# Learned estimates of DFT results for real and hypothetical materials

Ti₂NiB₆ (Pbam) / ML-DFT-r2SCAN / spectral reflectance R(λ) at 450 nm: 45.3 %
MgSe₂O₆Br₂ (P3̄) / ML-r2SCAN+rVV10 / vibrational Helmholtz free energy at 298 K: 22 meV atom⁻¹
dicesium carbonate (P2₁/c) / ML-DFT-r2SCAN / vibrational Helmholtz free energy at 50 K: 72.8 meV atom⁻¹
LiBaIrF₆ (Pmc2₁) / ML-DFT-r2SCAN / magnetization: 0.017 T